Sm₂ZrS₅ [Pnma] / ML-r2SCAN+rVV10 / mean phonon frequency 203 cm-1
Pnma Ni₂Ge(001)/Fm3̄m MnSe(100) / ML-r2SCAN+rVV10 / shortest distance across 2.39 Å
Ba₂Lu₂NpUTeS₈ [P1̄], calculated at 300 K / ML-r2SCAN+rVV10 / median lifetime (heat carriers) 16.6 ps
Sr3AcMgRuO8 [Amm2] / ML-r2SCAN shifted to the HSE06 gap / onset of direct absorption at 1 per μm 2.74 eV